Estimates, from a fitted model

# ML-estimated formation enthalpy per atom [eV atom⁻¹]
HgHBr, -0.30
YbSBr, -2.2
KSmIn$_{2}$TeSe$_{6}$, -1.0
Cu$_{0.2}$Mn$_{1.8}$Ga, -0.16
P-6 AgHoF$_{4}$, -3.3
Cs4H6Cd, -0.27
RbHCl$_{2}$, -1.5
CuI$_{2}$, -0.23
LiBrO$_{3}$, -0.74
Fd-3m SrCu2, -0.06
SrLi$_{2}$BeB$_{2}$F$_{12}$, -3.5
Ni$_{3}$Pb, -0.01
ZnAl$_{4}$Sb$_{4}$S, -0.40
YAg$_{3}$, -0.23
AsMg$_{2}$, -0.58
PbNa$_{7}$C$_{3}$NO$_{5}$F, -1.4
GeRh$_{2}$Br$_{10}$, -0.62
AgPO$_{2}$F$_{2}$, -2.1
SmH18Cl3S9, -0.48
V$_{1.224}$Cr$_{0.816}$Se$_{3}$, -0.8
Hf$_{4}$Ti$_{3}$Br$_{12}$, -1.4
CaCd$_{2}$I$_{6}$, -1.1
Zn2ScVO6, -2.6
Na$_{5}$Ga$_{3}$Cl$_{14}$, -1.7